Surrogate-model predictions

estimated HSE06 hybrid DFT gives V$_{\mathrm{O}}$–Zr$_{\mathrm{O}}$ in ordered Hf$_{0.5}$Zr$_{0.5}$O$_2$ (No. 7) (ordered arrangement of the alloy atoms) a binding energy of the complex (energy released on pairing) for E$_F$ at the CBM of 1.1 eV.

ML-predicted HSE06 hybrid DFT gives V$_{\mathrm{O}}$–W$_{\mathrm{Y}}$ in cubic Y$_2$O$_3$ (No. 206) a binding energy of the complex (energy released on pairing) for E$_F$ at midgap of -0.06 eV.

estimated HSE06 hybrid DFT gives Sc$_{\mathrm{Si}}$–N$_{\mathrm{Si}}$ in Si a binding energy of the complex (energy released on pairing) for neutral pair from neutral constituents of 2.26 eV.

estimated HSE06 hybrid DFT gives Li$_{\mathrm{Al}}$–K$_{\mathrm{Al}}$ in AlN a binding energy of the complex (energy released on pairing) for K$_{\mathrm{Al}}$[+1] + Li$_{\mathrm{Al}}$[0] ⇌ (K$_{\mathrm{Al}}$–Li$_{\mathrm{Al}}$)[+1] of 2.22 eV.

surrogate HSE06 hybrid DFT predicts that Te on As's site next to a vacancy of B in cubic BAs (F-43m) has a binding energy of the complex (energy released on pairing) for Te$_{\mathrm{As}}$[+1] + V$_{\mathrm{B}}$[−2] ⇌ (Te$_{\mathrm{As}}$–V$_{\mathrm{B}}$)[−1] of 2.04 eV.

ML-HSE06 hybrid DFT predicts that Co$_{\mathrm{i}}$–W$_{\mathrm{Ga}}$ in GaN has a binding energy of the complex (energy released on pairing) for W$_{\mathrm{Ga}}$[+2] + Co$_{\mathrm{i}}$[+2] ⇌ (W$_{\mathrm{Ga}}$–Co$_{\mathrm{i}}$)[+4] of -1.47 eV.

surrogate HSE06 hybrid DFT gives Fe$_{\mathrm{i}}$–Sc$_{\mathrm{Si}}$ in β-Si$_3$N$_4$ (No. 176) a binding energy of the complex (energy released on pairing) for Sc$_{\mathrm{Si}}$[−1] + Fe$_{\mathrm{i}}$[−2] ⇌ (Sc$_{\mathrm{Si}}$–Fe$_{\mathrm{i}}$)[−3] of -0.37 eV.

ML-estimated HSE06 hybrid DFT predicts that V$_{\mathrm{Si}}$–Sc$_{\mathrm{Si}}$ in quartz (SiO$_2$) (No. 154) has a binding energy of the complex (energy released on pairing) for Sc$_{\mathrm{Si}}$[−1] + V$_{\mathrm{Si}}$[−1] ⇌ (Sc$_{\mathrm{Si}}$–V$_{\mathrm{Si}}$)[−2] of 2.11 eV.

ML-estimated HSE06 hybrid DFT gives O$_{\mathrm{i}}$–Li$_{\mathrm{i}}$ in c-In$_2$O$_3$ a binding energy of the complex (energy released on pairing) for Li$_{\mathrm{i}}$[+1] + O$_{\mathrm{i}}$[−2] ⇌ (Li$_{\mathrm{i}}$–O$_{\mathrm{i}}$)[−1] of 1.27 eV.

surrogate HSE06 hybrid DFT predicts that Zr$_{\mathrm{Zn}}$–Be$_{\mathrm{Zn}}$ in ZnTe has a binding energy of the complex (energy released on pairing) for Be$_{\mathrm{Zn}}$[0] + Zr$_{\mathrm{Zn}}$[+2] ⇌ (Be$_{\mathrm{Zn}}$–Zr$_{\mathrm{Zn}}$)[+2] of 0.11 eV.

surrogate HSE06 hybrid DFT gives Sc$_{\mathrm{Ga}}$–Cl$_{\mathrm{O}}$ in β-Ga$_2$O$_3$ a binding energy of the complex (energy released on pairing) for neutral pair from neutral constituents of -0.13 eV.

surrogate HSE06 hybrid DFT gives B on C's site next to Ta on Si's site in 3C-SiC (F-43m) a binding energy of the complex (energy released on pairing) for neutral pair from neutral constituents of 2.4 eV.

estimated HSE06 hybrid DFT predicts that a complex of a Be-for-Ga substitution and a Br-for-As substitution in zinc-blende GaAs has a binding energy of the complex (energy released on pairing) for E$_F$ at the CBM of 0.44 eV.

surrogate HSE06 hybrid DFT predicts that Cu$_{\mathrm{i}}$–Re$_{\mathrm{Hf}}$ in monoclinic HfO$_2$ (No. 14) has a binding energy of the complex (energy released on pairing) for neutral pair from neutral constituents of 1.18 eV.

estimated HSE06 hybrid DFT predicts that Cu$_{\mathrm{i}}$–Si$_{\mathrm{O}}$ in theta-Al$_2$O$_3$ has a binding energy of the complex (energy released on pairing) for Si$_{\mathrm{O}}$[+2] + Cu$_{\mathrm{i}}$[+1] ⇌ (Si$_{\mathrm{O}}$–Cu$_{\mathrm{i}}$)[+3] of 0 eV.

ML-HSE06 hybrid DFT gives Co$_{\mathrm{i}}$–S$_{\mathrm{O}}$ in rutile SnO$_2$ a binding energy of the complex (energy released on pairing) for E$_F$ at the VBM of -3.31 eV.